Approximate values: calculated results with some random noise added.

Note that the approximate r2SCAN+rVV10 ideal work of separation for an Ir(111) (Fm-3m)/V3Sn(111) (Pm-3n) stack is 5.56 J m-2.
With approximate r2SCAN+rVV10, the ideal work of separation for a NbSb2(001) (C2/m)/Zr3GeO8(001) (I-42m) stack (remark: this method failed a lab check: work of separation) is about 1.75 J m-2.
For a MoO2(101) (P42/mnm)/B4C(010) (Cm) stack (remark: this method failed a lab check: work of separation), we find the approximate r2SCAN+rVV10 ideal work of separation to be 3.07 J m-2.
Modelling Pm-3m LaMg(100) on I-42d AgInTe2(001) (remark: this method failed a lab check: work of separation) with approximate r2SCAN+rVV10, one finds that the ideal work of separation is 2.22 J m-2.
This section concerns a GdGaO3(001) (Pnma)/BP(110) (F-43m) stack, whose ideal work of separation in approximate r2SCAN+rVV10 is about 2.20 J m-2.
With approximate r2SCAN+rVV10, the ideal work of separation for Sb(0001) on TaN(10−10) (tungsten carbide structure) is 0.1 J m-2.
Here the ideal work of separation for Fm-3m Rb2S(111) on Amm2 BaTiO3(100) is given by approximate r2SCAN+rVV10 as about 1.1 J m-2.
As for a HfZrO4(001) (P-1) [baddeleyite (001)]/CaCO3(10-14) (R-3c) stack, the ideal work of separation with approximate r2SCAN+rVV10 comes out at about 0.9 J m-2.
The approximate r2SCAN+rVV10 functional places the ideal work of separation for Fm-3m CaO(100) on Ia-3d Gd3Ga5O12(110) at 1.46 J m-2.
For the ideal work of separation for C2/m NbAs2(20-1) on I41/amd MoB(001), the approximate r2SCAN+rVV10 value is 2.32 J m-2.
For a CuAl(001) (C2/m)/CuAu(001) (P4/mmm) stack, the ideal work of separation expected from approximate r2SCAN+rVV10 is about 4.25 J m-2.
In approximate r2SCAN+rVV10, the ideal work of separation associated with a Nb5B6(010) (Cmmm)/ZrO2(001) (P42/nmc) stack (remark: this method failed a lab check: work of separation) is 2.49 J m-2.
According to approximate r2SCAN+rVV10, the W_sep for bilayer CrSbS4 (remark: this method failed a lab check: work of separation) equals 0.35 J m-2.
Approximate r2SCAN+rVV10 puts the ideal work of separation for a Ni(111)/ZnTiO3(10−14) stack (remark: this method failed a lab check: a work of adhesion's change between two substrates) at 1.56 J m-2.
For a MoO2(10-1) (P21/c)/ZnS(110) (F-43m) stack (remark: this method failed a lab check: work of separation), we find the approximate r2SCAN+rVV10 ideal work of separation to be 0.63 J m-2.
For a ZrN(100) (Fm-3m)/NaI(100) (Fm-3m) stack (remark: this method failed a lab check: work of separation), approximate r2SCAN+rVV10 gives the ideal work of separation as 0.36 J m-2.
